Estimates for ideal, clean interfaces

Crystal  Functional  Remark  Result
cubic ScSe(100)/body-centered cubic Nb(100)  ML-estimated r²SCAN+rVV10  -  ideal work of separation (W_sep) 1.96 J/m²
cubic SrPd2(110)/orthorhombic ZnAs(010)  ML-estimated r²SCAN+rVV10  this method failed a lab check: work of separation  ideal work of separation (W_sep) 2.05 J/m²
Fm-3m LaTe(100) on R-3m NaLuS2(0001)  ML-estimated r²SCAN+rVV10  this method failed a lab check: work of separation  ideal work of separation (W_sep) 0.3 J/m²
orthorhombic CuSe2(010)/tetragonal Sr3SiO5(110)  ML-estimated r²SCAN+rVV10  this method failed a lab check: work of separation  ideal work of separation (W_sep) 0.72 J/m²
face-centered cubic Ag(100)/CrVO4-type InVO4(001)  ML-estimated r²SCAN+rVV10  this method failed a lab check: work of separation  ideal work of separation (W_sep) 1.66 J/m²
P63/m Nb3Se4(10-10) on Pm-3m MgAu(110)  ML-estimated r²SCAN+rVV10  -  ideal work of separation (W_sep) 1.21 J/m²
Cmcm BaPd(010) on Pm-3m MgAu(110)  ML-estimated r²SCAN+rVV10  -  ideal work of separation (W_sep) 1.13 J/m²
face-centered cubic Rh(111)/cubic K2SiF6(111)  ML-estimated r²SCAN+rVV10  this method failed a lab check: work of separation  ideal work of separation (W_sep) 0.3 J/m²
tetragonal Ba2Nb5O9(001)/rhombohedral KSmS2(10-14)  ML-estimated r²SCAN+rVV10  this method failed a lab check: work of separation  ideal work of separation (W_sep) 1.28 J/m²
tetragonal Ni3P(100)/cubic CoSi(110)  ML-estimated r²SCAN+rVV10  -  ideal work of separation (W_sep) 3.42 J/m²
NaCl-type InTe(111)/trigonal Ni2In3(01-11)  ML-estimated r²SCAN+rVV10  -  ideal work of separation (W_sep) 1.17 J/m²
Pm-3m YMg(100) on I4/mmm TaNi2(110)  ML-estimated r²SCAN+rVV10  -  ideal work of separation (W_sep) 3.3 J/m²
cubic Li2AgSb(110)/half-Heusler NdPdBi(110)  ML-estimated r²SCAN+rVV10  -  ideal work of separation (W_sep) 1.67 J/m²
Fd-3m TiW(110) [bcc (110)] on P-3m1 TiSe2(0001)  ML-estimated r²SCAN+rVV10  -  ideal work of separation (W_sep) 2.12 J/m²
Ir(001) in contact with NbC(001)  ML-estimated r²SCAN+rVV10  this method has passed no lab check, and failed one on pairs that react  separation work 3.89 J/m²
orthorhombic ZrGe2(010)/pyroxene-type BiGaO3(001)  ML-estimated r²SCAN+rVV10  this method failed a lab check: work of separation  ideal work of separation (W_sep) 1.51 J/m²
hexagonal Ta5N6(10-10)/cubic SrTe(100)  ML-estimated r²SCAN+rVV10  this method failed a lab check: work of separation  ideal work of separation (W_sep) 1.46 J/m²
Ta(110) in contact with BaSO4(100)  ML-estimated r²SCAN+rVV10  this method failed a lab check: a work of adhesion's change between two substrates  separation work 0.81 J/m²
Fm-3m ThN(100) on P-3m1 MgI2(0001)  ML-estimated r²SCAN+rVV10  this method failed a lab check: work of separation  ideal work of separation (W_sep) 0.52 J/m²
pyrochlore-type La2Zr2O7(110)/cubic antiperovskite Sr3BiN(110)  ML-estimated r²SCAN+rVV10  -  ideal work of separation (W_sep) 0.82 J/m²
hexagonal AuSn(10-10)/cubic ScPt3(100)  ML-estimated r²SCAN+rVV10  -  ideal work of separation (W_sep) 2.63 J/m²
cubic ScPdSb(110)/orthorhombic La3TaO7(001)  ML-estimated r²SCAN+rVV10  -  ideal work of separation (W_sep) 1.45 J/m²
α-Ta(100)/tetragonal TeO2(100)  ML-estimated r²SCAN+rVV10  this method failed a lab check: work of separation  ideal work of separation (W_sep) 4.63 J/m²
orthorhombic Nb3B4(101)/orthorhombic RuSb2(010)  ML-estimated r²SCAN+rVV10  this method failed a lab check: work of separation  ideal work of separation (W_sep) 2.35 J/m²
Pm-3n Nb3Au(111) on P-3m1 CaZn2As2(0001)  ML-estimated r²SCAN+rVV10  this method failed a lab check: work of separation  ideal work of separation (W_sep) 2.8 J/m²
Cu3Au-type NbIr3(100)/cubic PbTiO3(100)  ML-estimated r²SCAN+rVV10  this method failed a lab check: work of separation  ideal work of separation (W_sep) 3.39 J/m²
chalcopyrite CaGeN2(001)/stannite-type Ag2ZnSnS4(001)  ML-estimated r²SCAN+rVV10  -  ideal work of separation (W_sep) 1.2 J/m²
Cmcm SrSn(111) on P6/mmm ThNi2(10-11)  ML-estimated r²SCAN+rVV10  -  ideal work of separation (W_sep) 1.57 J/m²
I4/mcm Mo2B(001) on Fm-3m LaMg3(100)  ML-estimated r²SCAN+rVV10  -  ideal work of separation (W_sep) 3.18 J/m²
R-3m PdCoO2(01-12) on P63/mmc Mg(10-11)  ML-estimated r²SCAN+rVV10  -  ideal work of separation (W_sep) 2.75 J/m²
P6/mmm NbAu2(11-20) on F-43m GaP(111)B  ML-estimated r²SCAN+rVV10  this method failed a lab check: work of separation  ideal work of separation (W_sep) 2.29 J/m²
Pm-3m LuPd(100) on P-31m BaSb2O6(10-12)  ML-estimated r²SCAN+rVV10  this method failed a lab check: work of separation  ideal work of separation (W_sep) 3.79 J/m²